Estimated by a model fitted to DFT

hexagonal ZrNi₃(10-11)/hexagonal K₃Sb(10-10) interface by ML-estimated r2SCAN+rVV10 (remark: this method failed a lab check: work of separation) -> work of separation 1.21 J/m^2
cubic YN(100)/columbite-type MgNb₂O₆(010) interface by ML-estimated r2SCAN+rVV10 -> work of separation 1.71 J/m^2
P63/mmc InSe(0001) on Cmc21 Cs2S3(110) by ML-estimated r2SCAN+rVV10 -> work of separation 0.21 J/m^2
cubic PtAl(100)/tetragonal K₂PtCl₄(001) interface by ML-estimated r2SCAN+rVV10 (remark: this method failed a lab check: work of separation) -> work of separation 0.35 J/m^2
CsCl-type ErMg(111)/trigonal Li₂CeP₂(0001) interface by ML-estimated r2SCAN+rVV10 (remark: this method failed a lab check: work of separation) -> work of separation 1.44 J/m^2
Im-3m Fe(110) on R-3m PdCoO2(01-12) by ML-estimated r2SCAN+rVV10 -> work of separation 3.36 J/m^2
rhombohedral KYS₂(0001)/InSe(0001) (P6₃/mmc) interface by ML-estimated r2SCAN+rVV10 -> work of separation 0.22 J/m^2
tetragonal NbRu(101)/hexagonal Cr₂AlC(0001) interface by ML-estimated r2SCAN+rVV10 -> work of separation 5.28 J/m^2
P4/mmm MnPt(110) on I4/mmm Bi2O2Te(101) by ML-estimated r2SCAN+rVV10 (remark: this method failed a lab check: work of separation) -> work of separation 1.39 J/m^2
β-Ta₂N(0001)/trigonal CaMg₂Sb₂(0001) interface by ML-estimated r2SCAN+rVV10 (remark: this method failed a lab check: work of separation) -> work of separation 1.99 J/m^2
Cu3Au-type HfIr₃(111)/hexagonal close-packed Os(0001) interface by ML-estimated r2SCAN+rVV10 -> work of separation 6.51 J/m^2
CrB-type TaB(001)/CaF2-type NiSi₂(111) interface by ML-estimated r2SCAN+rVV10 -> work of separation 3.31 J/m^2
I4/mcm Fe2B(101) on P-421m BaS3(100) by ML-estimated r2SCAN+rVV10 (remark: this method failed a lab check: work of separation) -> work of separation 1.86 J/m^2
H-phase Ti₂AlN(0001)/cementite-type Cr₃C(010) interface by ML-estimated r2SCAN+rVV10 -> work of separation 5.87 J/m^2
Cmc21 Si2N2O(110) on R-3c LaAlO3(10-11) by ML-estimated r2SCAN+rVV10 -> work of separation 2.44 J/m^2
tetragonal Sn(110)/antifluorite Na₂Te(110) interface by ML-estimated r2SCAN+rVV10 (remark: this method failed a lab check: work of separation) -> work of separation 0.45 J/m^2